Estimated by a model fitted to DFT

C (Fd-3m), B substituting for C next to the Na interstitial by surrogate HSE06 => charge-neutral pair binding energy 6.55 eV
α-quartz GeO2 (P3121), Si at a site normally held by Ge paired with the Mo_Ge substitutional defect at nearest-neighbour distance by surrogate HSE06 (remark: shallow levels aren't counted) => energy of the +1/0 transition above the valence band top 3.15 eV
SiC (F-43m), Mn interstitial [0], 3C by estimated r2SCAN => energy barrier for diffusion (excluding formation) 2.52 eV
wurtzite AlN, complex of substitutional arsenic on the nitrogen sublattice and bromine at a nitrogen site by ML-estimated HSE06 => binding energy (positive if they attract) (Fermi level at the valence band's top) -1.58 eV
β-Ga2O3, Ta in place of one Ga atom beside Na in place of one Ga atom by ML-estimated HSE06 (remark: shallow levels aren't counted) => +1/0 charge-state transition energy above the VBM 0.76 eV
hexagonal La2O3 (P-3m1), complex of substitutional carbon on the oxygen sublattice and substitutional tantalum on the lanthanum sublattice by ML-estimated HSE06 (remark: shallow levels aren't counted) => ε(+8/+6) − E_V 2.14 eV
bulk hexagonal BN, interstitial Co atom with charge +2 by estimated r2SCAN => migration enthalpy 0.43 eV
polar orthorhombic HfO2 (Pca21), P_O-H_i pair by ML-predicted HSE06 => binding energy evaluated at the conduction band's bottom 0.28 eV
silicon, interstitial H next to an extra, interstitial Li atom by ML-estimated HSE06 => binding energy (attraction positive) for H_i(+1) + Li_i(+1) → H_i–Li_i(+2) -0.31 eV
LiTaO3, +2 state of the interstitial Zr atom, rhombohedral by ML-estimated r2SCAN => migration barrier 2.24 eV
β-Si3N4 (P63/m), Li_i interstitial next to interstitial N by estimated HSE06 => binding energy with the Fermi level at the valence band's top -0.77 eV
α-quartz SiO2, +2 state of S interstitial by ML-estimated HSE06 => kinetic barrier to long-range diffusion 1.05 eV